Machine-learning estimates, not calculations

ML-estimated HSE run on sinoite (Si2N2O), P_Si–C_Si finished: binding energy of the complex for Fermi level at the conduction band minimum (positive = bound) = -1 eV
ML-predicted HSE run on beta-Ga2O3 (C2/m), N_i–H_i finished: binding energy of the complex for Fermi level in the middle of the gap (positive = bound) = 0.45 eV
surrogate HSE run on bixbyite In2O3, Cr_i–N_O finished: binding energy of the complex for neutral pair from neutral constituents (positive = bound) = 1.69 eV
ML-estimated HSE run on zincblende InP, P_In–Na_In finished: binding energy of the complex for neutral pair from neutral constituents (positive = bound) = 2.95 eV